Machine-learning estimates, not calculations

Compound	Method	Remark	Work of separation [J/m2]
MoSi2-type TaNi<sub>2</sub>(110) on top of hexagonal BaAg<sub>5</sub>(0001)	surrogate r2SCAN+rVV10	-	2.57
P4/mmm MnPd(001) on P63/mmc Zr2InN(0001)	surrogate r2SCAN+rVV10	-	3.72
film of aluminum(111) on TaN-terminated ε-TaN-type tantalum nitride (0001)	surrogate r2SCAN+rVV10	this method has passed no lab check, and failed one on pairs that react	2.25
P-4m2 CdZnTe2(001) [zincblende (100)] on Fm-3m BaF2(110)	surrogate r2SCAN+rVV10	-	0.47
I41/amd Sn(100) on Pm-3m ScPt3(100)	surrogate r2SCAN+rVV10	-	3.12
monoclinic tantalum oxynitride (100) on top of rock-salt potassium iodide (100)	surrogate r2SCAN+rVV10	-	0.61
R32 Ni3S2(01-12) on Pm-3m KZnF3(110)	surrogate r2SCAN+rVV10	this method failed a lab check: work of separation	0.81
P4/mmm MnPt(101) on Fm-3m NaBr(100)	surrogate r2SCAN+rVV10	this method failed a lab check: work of separation	0.49
cubic V<sub>3</sub>Ge(100) on top of tetragonal tin dioxide (110)	surrogate r2SCAN+rVV10	this method failed a lab check: work of separation	2.89
antiperovskite Na<sub>3</sub>OCl(110) on top of rhombohedral RbDyO<sub>2</sub>(10-14)	surrogate r2SCAN+rVV10	-	0.71
tetragonal Mo<sub>5</sub>Ge<sub>3</sub>(100) on top of hexagonal Pd<sub>2</sub>Ge(10-10)	surrogate r2SCAN+rVV10	-	2.75
orthorhombic V<sub>3</sub>B<sub>4</sub>(001) on top of silica(001) [I-42d]	surrogate r2SCAN+rVV10	this method failed a lab check: work of separation	2.32